Machine-learning estimates, not calculations

According to ML-estimated r2SCAN+rVV10, a cubic lanthanum tristannide (110)/rock-salt neodymium monosulfide (100) junction has a work of separation of 1.05 J/m². According to ML-estimated r2SCAN+rVV10, Fm-3m TiC(100) on P63/mmc Zr(10-10) has a work of separation of 3.28 J/m². According to ML-estimated r2SCAN+rVV10, a NaTl-type LiGa(100)/cubic calcium selenide (100) junction (remark: this method failed a lab check: work of separation) has a work of separation of 0.88 J/m². According to ML-estimated r2SCAN+rVV10, RuAl(110) on TaN-ended TaN(11−21) (ε-TaN structure) (remark: this method has passed no lab check, and failed one on pairs that react) has a work of separation of 3.38 J/m².